Machine-learning estimates, not calculations

Task: estimate the estimated r2SCAN+rVV10 result for Pm-3m ZrRu(100) on Pm-3m SrTl(110).
Answer: work of separation 2.7 J/m²

Task: estimate the estimated r2SCAN+rVV10 result for cubic Fe4N (100) with a bcc Ta (110) overlayer.
Answer: work of separation 5.3 J/m²

Task: estimate the estimated r2SCAN+rVV10 result for SiC (110) [F-43m] with an orthorhombic CaTi2O4 (021) overlayer (remark: this method failed a lab check: work of separation).
Answer: work of separation 3.4 J/m²

Q: What does estimated r2SCAN+rVV10 give for monoclinic SrGa4O7 (100) with a cubic TiN (100) overlayer (remark: this method failed a lab check: work of separation)?
A: The work of separation is 2.1 J/m².

Task: estimate the estimated r2SCAN+rVV10 result for trigonal BaMg2As2 (0001) with a scheelite-type SrZnF4 (001) overlayer.
Answer: work of separation 0.8 J/m²

Task: estimate the estimated r2SCAN+rVV10 result for cubic Ta3Al2C (110) with a pyrochlore Bi2Ru2O7 (110) overlayer.
Answer: work of separation 4.7 J/m²

Q: What does estimated r2SCAN+rVV10 give for trigonal La2O2Se (0001) with a cubic VN (100) overlayer (remark: this method failed a lab check: work of separation)?
A: The work of separation is 1.1 J/m².

Task: estimate the estimated r2SCAN+rVV10 result for cubic RbI (110) with an orthorhombic Mo2C (010) overlayer (remark: this method failed a lab check: work of separation).
Answer: work of separation 0.8 J/m²

Q: What does estimated r2SCAN+rVV10 give for cubic CoAl2O4 (100) with an orthorhombic BiInO3 (110) overlayer?
A: The work of separation is 1.4 J/m².

Task: estimate the estimated r2SCAN+rVV10 result for rhombohedral B (01-12) with an orthorhombic FeAl6 (111) overlayer (remark: this method failed a lab check: work of separation).
Answer: work of separation 3.3 J/m²

Q: What does estimated r2SCAN+rVV10 give for cubic InP (100) with a bcc Cs (100) overlayer (remark: this method failed a lab check: work of separation)?
A: The work of separation is 0.9 J/m².

Q: What does estimated r2SCAN+rVV10 give for MAX-phase Ti2GaN (10-10) with a rutile RuO2 (100) overlayer?
A: The work of separation is 2.9 J/m².